Surrogate-model predictions

bixbyite In$_{2}$O$_{3}$, complex of Be replacing In and Si replacing O / ML-hybrid DFT (HSE06) (remark: shallow levels aren't counted) / E(+3/+5) - E$_{VBM}$ 1.73 eV
zinc-blende Si$_{0.5}$Ge$_{0.5}$, complex of Hf replacing Ge and an interstitial Mn atom, an ordered alloy / estimated hybrid DFT (HSE06) / binding energy E$_{b}$ ((Hf$_{\mathrm{Ge}}$-Mn$_{\mathrm{i}}$)$^{••}$ from Hf$_{\mathrm{Ge}}^{×}$ + Mn$_{\mathrm{i}}^{••}$, positive means attraction) 0.45 eV
zinc-blende GaP in F-43m, W on Ga's site next to Zn on Ga's site / ML-estimated hybrid DFT (HSE06) / binding energy E$_{b}$ ((W$_{\mathrm{Ga}}$-Zn$_{\mathrm{Ga}}$)$^{•}$ from W$_{\mathrm{Ga}}^{••}$ + Zn$_{\mathrm{Ga}}$′, positive means attraction) 0.67 eV
ZrO2 in P21/c, Y migration by the interstitial mechanism, monoclinic, charge +3 / ML-DFT (r2SCAN) / migration barrier 2.11 eV
monoclinic HfO$_{2}$ in P2$_{1}$/c, complex of Li replacing Hf and an interstitial Mn atom / ML-predicted hybrid DFT (HSE06) / binding energy E$_{b}$ ((Li$_{\mathrm{Hf}}$-Mn$_{\mathrm{i}}$)$^{×}$ from Li$_{\mathrm{Hf}}$′′′ + Mn$_{\mathrm{i}}^{•••}$, positive means attraction) 3.99 eV
InGaZnO4 in P2/m, Ba on Ga's site next to P on Ga's site, an ordered alloy / ML-estimated hybrid DFT (HSE06) (remark: shallow levels aren't counted) / E(+2/+3) - E$_{VBM}$ 0.14 eV
wurtzite AlN in P63mc, Fe on Al's site next to In on Al's site / surrogate hybrid DFT (HSE06) (remark: shallow levels aren't counted) / E(0/+1) - E$_{VBM}$ 0.45 eV
BN in F-43m, complex of Sn replacing B and Ti replacing B / ML-hybrid DFT (HSE06) / binding energy E$_{b}$ ((Sn$_{\mathrm{B}}$-Ti$_{\mathrm{B}}$)′ from Sn$_{\mathrm{B}}^{×}$ + Ti$_{\mathrm{B}}$′, positive means attraction) 1.54 eV
MoS$_{2}$ in P6$_{3}$/mmc, interstitial vanadium diffusion, bulk 2H, charge state +3 / ML-predicted DFT (r2SCAN) / migration barrier 1.36 eV
zinc-blende InP in F-43m, Li on In's site next to interstitial Mn / estimated hybrid DFT (HSE06) / binding energy E$_{b}$ (neutral defects, positive means attraction) 3.01 eV
SrTiO3 in I4/mcm, F migration by the interstitial mechanism, tetragonal, charge +1 / ML-estimated DFT (r2SCAN) / migration barrier 1.76 eV
diamond-cubic Ge in Fd-3m, B on Ge's site next to interstitial Ni / ML-predicted hybrid DFT (HSE06) (remark: shallow levels aren't counted) / E(-1/0) - E$_{VBM}$ 0.12 eV